GaPtCa (#62); ML-DFT (r2SCAN); lowest volume plasmon energy E_p: 13 eV
SrGe2In4 (I4/mmm); ML-DFT (r2SCAN); lowest volume plasmon energy E_p: 12 eV
Sc3PSe2 (C2/m); ML-DFT (r2SCAN); lowest volume plasmon energy E_p: 18 eV
Ga3CuRh2 (#65); ML-DFT (r2SCAN); lowest volume plasmon energy E_p: 18 eV
In2NiSr (#166); ML-DFT (r2SCAN); lowest volume plasmon energy E_p: 11 eV
Al5Au12Sr2 (#166); ML-DFT (r2SCAN); lowest volume plasmon energy E_p: 11 eV
SnInHf4C2 (#187); ML-DFT (r2SCAN); lowest volume plasmon energy E_p: 17 eV
BeZr3O (#63); ML-DFT (r2SCAN); lowest volume plasmon energy E_p: 16 eV
Ta2WGa2 (P21/m); ML-DFT (r2SCAN); lowest volume plasmon energy E_p: 20 eV
MnBaSe3 (#166); ML-r2SCAN+rVV10; lowest volume plasmon energy E_p: 15 eV
Sn3GaNi4Ti2 (#115); ML-DFT (r2SCAN); lowest volume plasmon energy E_p: 16 eV
Sn2Cu2Ca (#119); ML-DFT (r2SCAN); lowest volume plasmon energy E_p: 13 eV